the Ti<sub>3</sub>C<sub>2</sub>Cl<sub>2</sub>/monolayer BiOCl contact was studied in ML-r²SCAN+rVV10, where its energy per unit area to separate the interface into unrelaxed slabs equals 0.21 J/m2.
Within ML-r²SCAN+rVV10, glassy (Si<sub>0.95</sub>Hf<sub>0.05</sub>)O<sub>2</sub> (remark: a learned potential made the glass) is found to have a density of 2.49 g cm⁻³.
amorphous Ge31Sb19Te36S14 was studied in ML-r²SCAN+rVV10 (remark: a learned potential made the glass), where its density equals 5.26 g cm⁻³.
Within ML-r²SCAN+rVV10, a BiRhNa(010) slab [#62] is found to have a surface formation energy of 0.77 J/m2.
Within ML-HSE06 hybrid DFT, a Bi<sub>2</sub>S<sub>6</sub>O<sub>21</sub>(010) slab [#2] (from the bulk band edges) is found to have an ionisation energy of 10.06 eV.
Within ML-r2SCAN meta-GGA, a Ga<sub>2</sub>ZrSi(001) slab [#15] is found to have a surface formation energy of 1.11 J/m2.
SrO<sub>2</sub>(001) on a Sb<sub>2</sub>Te(0001) substrate was studied in ML-r²SCAN+rVV10 (remark: this method failed a lab check), where its work of separation (WoS) equals 0.36 J/m2.
Within ML-r²SCAN+rVV10, P4/mmm TaRu(101) on P4/mmm PdHg(111), fit 4 (remark: this method failed a lab check) is found to have a work of separation (WoS) of 3.22 J/m2.
Within an ML model of a dielectric-dependent hybrid + SOC, Sr0.5Pb0.5SnO3/PbZrO3 on CaSn0.25Ti0.75O3(001) (remark: this method failed a lab check) is found to have a ΔE<sub>v</sub> (Sr<sub>0.5</sub>Pb<sub>0.5</sub>SnO<sub>3</sub> relative to PbZrO<sub>3</sub>) of -0.30 eV.
RuB<sub>2</sub>(110) with a Rh(111) overlayer was studied in ML-r²SCAN+rVV10 (remark: this method failed a lab check), where its interfacial cleavage energy equals 4.66 J/m2.
Within ML-r2SCAN meta-GGA, Ba4GaBI2O6 [P21] is found to have a bulk elastic modulus of 41.0 GPa.
LaCuOSe(102) covered by CoSi<sub>2</sub>(110) was studied in ML-r²SCAN+rVV10 with HSE06 band edges (remark: this method failed a lab check), where its electron injection barrier equals 1.78 eV.
Within ML-r2SCAN meta-GGA, a NiCu<sub>2</sub>O<sub>5</sub>(10-1) slab [#12] is found to have a work function φ of 6.12 eV.
Within ML-HSE06 hybrid DFT, SrYGaSeTe2 [Cmcm] is found to have an optical dielectric constant of 8.3.
The (112) surface of TiNbSi [I4/mmm] was studied in ML-DFT (PBEsol), where its work function φ equals 4.44 eV.
the La<sub>2</sub>SiO<sub>5</sub>(010)/YVO<sub>4</sub>(100) interface was studied in ML-r²SCAN+rVV10 with HSE06 band edges, where its ΔE<sub>v</sub> (La<sub>2</sub>SiO<sub>5</sub> relative to YVO<sub>4</sub>) equals 0.84 eV.
Sn<sub>2</sub>Sr<sub>3</sub>Se<sub>5</sub> [#5] was studied in ML-r²SCAN+rVV10, where its predicted band-gap energy equals 1.40 eV.
Within ML-r2SCAN meta-GGA, Sn<sub>2</sub>Co<sub>3</sub>V<sub>2</sub>MnSb [#143] is found to have a ΔH<sub>f</sub> of -0.08 eV/atom.
P3121 Te(10-10) on Pm-3m Ti3AlN(100) was studied in ML-r²SCAN+rVV10 (remark: this method failed a lab check), where its work of separation (WoS) equals 2.25 J/m2.
glassy SiC<sub>1.083</sub> (2.694 g/cm3) was studied in ML-r²SCAN+rVV10 (remark: a learned potential made the glass), where its Young's modulus equals 270 GPa.
Zn<sub>3</sub>Mg<sub>2</sub>In<sub>2</sub>Ba<sub>3</sub>O<sub>11</sub> [#216] (temperature: 300) was studied in ML-r2SCAN meta-GGA, where its r2SCAN-BTE orientationally averaged lattice thermal conductivity at 300 K in the isotopically pure limit equals 3.08 W m⁻¹ K⁻¹.
Within ML-r²SCAN+rVV10, glassy zirconium-indium-arsenic-selenium (9 at.% Zr, 8 at.% In, 7 at.% As and 76 at.% Se) (remark: a learned potential made the glass) is found to have a density of 4.70 g cm⁻³.
Within ML-r2SCAN meta-GGA, Au<sub>6</sub>Zr<sub>3</sub>Mg<sub>4</sub>Y<sub>3</sub>Se<sub>2</sub> [#187] is found to have an elastic shear modulus of 33.2 GPa.
an amorphous SiO<sub>2</sub>/HfO<sub>2</sub> gate stack with 75% Be–25% Ac oxide dipole layer was studied in ML-r2SCAN meta-GGA (remark: a learned potential made the glass; this method failed a lab check; the HfO2 is largely crystalline), where its ΔVt equals -0.164 V.